1. fcc copper, Bi at infinite dilution: ML-r2SCAN heat of solution with respect to the pure elemental solute 1.93 eV